# Estimates from a network trained on simulations for materials that may not exist

ML-r²SCAN gives a (11-2)-oriented monoclinic Y3In5S12 surface (space group P2_1/m) (from the bulk band edges) an ionization energy of 6.38 eV.

ML-r2SCAN+U predicts that a (001)-oriented monoclinic Cr2Te4O11 surface (space group P2_1/c) (from the bulk band edges) has an ionization energy of 5.73 eV.